* Ag₈In₃O₆ in #147: ML-r²SCAN bulk modulus B_0 111 GPa
* TeWO₄ in #65: ML-r²SCAN+U bulk modulus B_0 116 GPa
* Ta₂Ir₂GeSi in #115: ML-r²SCAN bulk modulus B_0 221 GPa
* Sc₁₈TiSi₄Mo in #107: ML-r²SCAN bulk modulus B_0 71 GPa
* TbMg₃Zn₄Ga₁₂ in #1: ML-r²SCAN bulk modulus B_0 67 GPa
* SmNi₄B₂Mo₂ in #65: ML-r²SCAN bulk modulus B_0 208 GPa
* SrCa₃Pb₂Sn₂Se₆Te₂ in #69: ML-r²SCAN+rVV10 bulk modulus B_0 49 GPa
* LaSe₆Sn₄ in #187: ML-r²SCAN bulk modulus B_0 43 GPa
* Zr₆P₅ in #12: ML-r²SCAN bulk modulus B_0 133 GPa
* CsMo₃Se₃ in #176: ML-r²SCAN+rVV10 bulk modulus B_0 37 GPa
* Ba₁₆Zn₆CoPd in #12: ML-r²SCAN+rVV10 bulk modulus B_0 13 GPa
* NdMn₅Fe₂Si₃ in #11: ML-r²SCAN bulk modulus B_0 98 GPa